Estimates from a network trained on simulations for materials that may not exist (not calculations).

Calculations on the InₓAl₁₋ₓAs (x = 0.6875)/InₓAl₁₋ₓP (x = 0.6875) interface, strained to InP (001) with ML-HSE06 + spin-orbit coupling (remark: this method failed a lab check) yield a hole barrier from the first layer into the second of 0.39 eV.

Calculations on the InₓAl₁₋ₓAs (x = 0.25)/InₓGa₁₋ₓAs (x = 0.5625) interface, strained to In₀.₆₈₇₅Ga₀.₃₁₂₅P (001) with ML-HSE06 + spin-orbit coupling (remark: this method failed a lab check) yield a hole barrier from the first layer into the second of -0.50 eV.

With ML-HSE06 + spin-orbit coupling, we obtain for the ZnTe/AlₓGa₁₋ₓAs (x = 0.125) interface, strained to GaAs (001) (remark: this method failed a lab check) a hole barrier from the first layer into the second of 0.41 eV.

Calculations on the InₓGa₁₋ₓSb (x = 0.375)/InₓGa₁₋ₓSb (x = 0.125) interface, strained to GaSb (110) with ML-HSE06 + spin-orbit coupling (remark: this method failed a lab check) yield a hole barrier from the first layer into the second of 0.10 eV.